Estimates for ideal, clean interfaces

ML-estimated r²SCAN+rVV10 gives rhombohedral LiPb (01-12) on top of hexagonal TaB2 (10-11) a work of separation of 1.48 J m⁻².